Surrogate-model predictions

When C on O's site next to interstitial vanadium (V, which isn't a vacancy) in monoclinic HfO2 (P21/c) is calculated with estimated HSE06, the binding energy (positive if they attract) (C_O(+6) + vanadium_i(+2) → C_O–vanadium_i(+8)) is -1.97 eV.
When a N atom occupying an O site paired with a N atom at an interstitial site in anatase TiO2 is calculated with estimated HSE06, the pair binding energy (N_O(-1) + N_i(+1) → N_O–N_i(0)) is 1.12 eV.
When a nearest-neighbor pair of a phosphorus atom occupying a gallium site and nitrogen replacing a gallium atom in wurtzite GaN is calculated with ML-estimated HSE06, the binding energy at E_F = the conduction band's bottom is 2.06 eV.
We ran ML-estimated HSE06 on the first-neighbour pair formed by the In_Si substitutional defect and a single Re atom replacing Si in Si2N2O (Cmc21) and found that its energy lowering upon pairing, In_Si(-1) + Re_Si(0) → In_Si–Re_Si(-1) is 0.17 eV.
When the Ge_In-Cu_i complex in bixbyite In2O3 is calculated with surrogate HSE06, the binding energy for Ge_In(+1) + Cu_i(+1) → Ge_In–Cu_i(+2) is -0.02 eV.
We ran ML-estimated HSE06 on the N_O substitutional defect next to the Mo_Ga substitutional defect in monoclinic Ga2O3 and found that its binding energy (positive if they attract) (Mo_Ga(+1) + N_O(-1) → Mo_Ga–N_O(0)) is 0.84 eV.
We ran ML-predicted HSE06 on Zr on the Zn sublattice adjacent to one Zr atom in place of a host Zn atom in zinc-blende ZnSe and found that its E_B (neutral) is 0.04 eV.
When substitutional Be on the Ge sublattice paired with Lu in place of one Ge atom in quartz-type GeO2 is calculated with surrogate HSE06, the binding energy (positive if they attract) (Be_Ge(0) + Lu_Ge(0) → Be_Ge–Lu_Ge(0)) is 2.15 eV.
When Ti on Al's site next to interstitial Na in α-Al2O3 is calculated with estimated HSE06, the energy gain upon Ti_Al(-1) + Na_i(-1) → Ti_Al–Na_i(-2) is 0.64 eV.
We ran ML-estimated HSE06 on a complex of a Li interstitial and a Mn interstitial in germanium and found that its binding energy of the complex formed via Li_i(+1) + Mn_i(0) → Li_i–Mn_i(+1) is 0.3 eV.
We ran estimated HSE06 on barium substituting for beryllium next to a vacancy on the beryllium site in wurtzite BeO (P63mc) and found that its binding energy (positive if they attract) (Fermi level at the valence band's top) is 1.9 eV.
When a P_In substitution paired with Te substituting for P in zinc-blende InP is calculated with estimated HSE06, the fixed-charge binding energy for P_In(+2) + Te_P(+1) → P_In–Te_P(+3) is -0.8 eV.
When a single Ge atom replacing Al with one Mn atom in place of a host Al atom as its nearest neighbour in wurtzite AlN is calculated with ML-predicted HSE06, the binding energy (positive if they attract) (Ge_Al(+1) + Mn_Al(-1) → Ge_Al–Mn_Al(0)) is 0.6 eV.
We ran estimated HSE06 on the W_Zr substitutional defect directly beside one Ca atom in place of a host Zr atom in monoclinic ZrO2 (P21/c) and found that its complex binding energy, Ca_Zr(-2) + W_Zr(0) → Ca_Zr–W_Zr(-2) is 0.15 eV.
When Se on O's site next to Si on La's site in hexagonal La2O3 is calculated with ML-HSE06, the stabilization energy of the pair in Se_O(+2) + Si_La(+1) → Se_O–Si_La(+3) is 1 eV.
We ran ML-predicted HSE06 on Nb on Si's site next to P on Si's site in c-Si and found that its energy released by the reaction Nb_Si(0) + P_Si(+1) → Nb_Si–P_Si(+1) is 0.32 eV.
We ran ML-estimated HSE06 on the Na_Ga-F_i pair in zinc-blende GaAs and found that its binding energy associated with Na_Ga(-2) + F_i(+1) → Na_Ga–F_i(-1) is 1.13 eV.
We ran ML-estimated HSE06 on the Ag_Sn-Na_Sn complex in rutile SnO2 and found that its binding energy at E_F = the valence band's top is 1 eV.
We ran estimated HSE06 on B in place of one Si atom paired with Te replacing a Si atom in 4H-SiC and found that its binding energy when E_F lies at the conduction band's bottom is 0.41 eV.
When the nearest-neighbour configuration of the La-on-Hf substitution and F at an interstitial site in Hf0.5Zr0.5O2 in hafnia's polar orthorhombic form, with Hf and Zr in alternate (001) planes is calculated with estimated HSE06, the binding energy (positive if they attract) (La_Hf(0) + F_i(0) → La_Hf–F_i(0)) is 1.5 eV.
We ran ML-estimated HSE06 on the nearest-neighbour configuration of the C interstitial and the Mn_Al substitutional defect in rhombohedral LaAlO3 (R-3c) and found that its binding energy for Mn_Al(+2) + C_i(+4) → Mn_Al–C_i(+6) is -1.09 eV.
When a single Cu interstitial paired with the Fe_Sn substitutional defect at nearest-neighbour distance in α-SnO (P4/nmm) is calculated with estimated HSE06, the energy released by the reaction Fe_Sn(0) + Cu_i(+1) → Fe_Sn–Cu_i(+1) is 0.27 eV.
We ran estimated HSE06 on As at a site normally held by P with a single Re atom replacing Ga as its nearest neighbour in zinc-blende GaP (F-43m) and found that its binding energy (positive if they attract) (Fermi level at the valence band's top) is 0.19 eV.
When the I_N-Cr_i complex in beta-Si3N4 is calculated with ML-predicted HSE06, the binding energy (positive if they attract) (I_N(+2) + Cr_i(0) → I_N–Cr_i(+2)) is 0.77 eV.